Estimates from a network trained on simulations for known or invented materials (not first-principles results):

ML-DFT-r2SCAN run on Ba2N3P in Cmce (remark: without LO-TO splitting) finished: highest Γ-point phonon frequency = 975 cm-1
ML-RPBE run on GeScZn2 in P21, (10-1)-oriented surface finished: DFT (RPBE) adsorption energy for N* = -0.57 eV
ML-r2SCAN+rVV10 run on F4I2PdRb2 in I4/mmm, (213)-oriented surface finished: surface formation energy = 0.26 J/m2
ML-r2SCAN+rVV10 run on amorphous germanium-silicon-tellurium (31 at.% Ge, 49 at.% Si and 20 at.% Te) (remark: a learned potential made the glass) finished: formation energy E_f = 0.15 eV atom⁻¹
ML-DFT-r2SCAN run on K3Rb3La2Sb4O12 in I4/mmm finished: effective mass of electrons = 0.64 m_0
ML-r2SCAN with HSE06 band edges run on KBaYSi2O7 in P21/c, interstitial H, in the growth that favours it most (remark: further charges may be stable) finished: E_form (EF at midgap) = 1.33 eV
ML-DFT-r2SCAN run on CeN2Sr in R-3m, at a temperature of 300 K finished: κL (isotopically pure) = 6.6 W/(m·K)
ML-DFT-r2SCAN run on Sr2ScPt7Ge3 in I-4m2, (116) surface finished: surface formation energy = 1.16 J/m2
ML-DFT-r2SCAN run on MoNiV in Ima2 finished: free-carrier plasma frequency = 2.96 eV
ML-DFT-r2SCAN run on Ag3Al2Cu5La4Ni in P4mm finished: shear modulus of elasticity = 20.8 GPa
ML-DFT-r2SCAN run on Ti4PdSn3 in Fmmm finished: formation enthalpy = -0.40 eV atom⁻¹
ML-r2SCAN+rVV10 run on Ba4HfS4Se4Ti in Cmmm, at a temperature of 300 K finished: κL (isotopically pure) = 1.67 W/(m·K)
ML-DFT-HSE06 run on Co2H23O12P in Cmc21 finished: estimated band-gap energy = 4.96 eV
ML-r2SCAN+rVV10 run on BaOsSi in P4/nmm, (001)-oriented surface finished: E_vac − EF = 2.45 eV
ML-DFT-r2SCAN run on AlO6SbTi in P42nm, (110)-oriented surface finished: surface formation energy = 1.15 J/m2
ML-r2SCAN+rVV10 run on TiP3N6 in P-62c, (20-23) surface finished: surface formation energy = 1.45 J/m2